Calculated results with some random noise added

* alpha-Al2O3, 1NN complex of La substituting for Al with Hf at a site normally held by Al: approximate HSE06 pair binding energy at total charge +1 0.13 eV
* monoclinic HfO2, vacancy of Hf next to interstitial H: approximate HSE06 (remark: the host may rearrange around v_Hf–H_i(-5); v_Hf–H_i(-5) may not be converged) -3/-5 level, VBM-referenced 5.14 eV
* wurtzite GaN, first-neighbour pair formed by a single Si atom replacing Ga and Mg substituting for Ga: approximate HSE06 binding energy (positive if they attract) (between neutral defects) 4.19 eV
* SiC, Sb_Si + V_Si complex with charge 0, 3C, unpaired electrons: 1: approximate r2SCAN migration energy (in all three dimensions) 4.72 eV